Estimates for ideal, clean interfaces

{"compound": "GdFeO3-type SrRuO3(010)/trigonal CaI2(0001) junction", "method": "ML-predicted r2SCAN+rVV10", "remark": "this method failed a lab check: work of separation", "work of separation [J/m²]": 0.45}
{"compound": "tetragonal PdHg(111)/tetragonal CuGaS2(101) junction", "method": "ML-predicted r2SCAN+rVV10", "remark": "this method failed a lab check: work of separation", "work of separation [J/m²]": 1.16}